Approximate values: calculated results with some random noise added.

Turning to Bi substituting for Ge or Si at the Si0.5Ge0.5/Si(110) heterointerface (1.19×10¹⁴ atoms/cm²) (remark: the alloy is an ordered stand-in), the approximate r²SCAN energy to transfer the dopant from the Si0.5Ge0.5 interior to the interface amounts to 0.0 eV.
Estimated energy to transfer the dopant from the InP interior to the interface for a substitutional Cd impurity (Ga or In site) at the In0.5Ga0.5As/InP(001) interface (1.43×10¹⁴ atoms/cm²) (approximate HSE06): -0.2 eV.
For Li as an interstitial at the interface of Si0.5Ge0.5 on Ge(001) (1.55×10¹⁴ per cm²) (remark: the alloy is an ordered stand-in), approximate r²SCAN gives the energy of segregation from the germanium interior to the interface as about -0.07 eV.
This section concerns In in place of Ge or Si at the interface of Si0.75Ge0.25 on Si(001) (1.69×10¹⁴ per cm²) (remark: the alloy is an ordered stand-in), whose energy to transfer the dopant from the Si0.75Ge0.25 interior to the interface in approximate HSE06 is about 0.05 eV.
The energy to transfer the dopant from the Si0.5Ge0.5 interior to the interface for Ga substituting for Ge or Si at the Si0.5Ge0.5/Si(111) heterointerface (1.95×10¹⁴ atoms/cm²) (remark: the alloy is an ordered stand-in), according to approximate r²SCAN, is 0.05 eV.
The approximate r²SCAN data give the energy to transfer the dopant from the AlN interior to the interface for P in place of N at the interface of AlN on GaN(0001) (0.71×10¹⁴ per cm²) as -1.41 eV.
Going by approximate r²SCAN, the energy to transfer the dopant from the Si0.75Ge0.25 interior to the interface for Te substituting for Ge or Si at the Si0.75Ge0.25/Si(110) heterointerface (0.6×10¹⁴ atoms/cm²) (remark: the alloy is an ordered stand-in) should be about 0.02 eV.
Next is a substitutional Cd impurity (Ga or In site) at the In0.25Ga0.75N/GaN(0001) interface (2.85×10¹⁴ atoms/cm²) (remark: a nearly equal site gives another shift), where approximate HSE06 puts the energy to transfer the dopant from the GaN interior to the interface at about -0.2 eV.
For P_As at the AlAs/GaAs(001) interface (1.56×10¹⁴ atoms/cm²), the energy to transfer the dopant from the AlAs interior to the interface expected from approximate r²SCAN is about -0.1 eV.
Within approximate HSE06, the energy to transfer the dopant from the GaN interior to the interface for Se_N at the Al0.25Ga0.75N/GaN(0001) interface (2.85×10¹⁴ atoms/cm²) comes to -0.01 eV.
In the approximate r²SCAN description of interstitial Br at the Si0.75Ge0.25/Si(001) interface (1.69×10¹⁴ atoms/cm²) (remark: the alloy is an ordered stand-in), the energy to transfer the dopant from the Si0.75Ge0.25 interior to the interface is 0.06 eV.
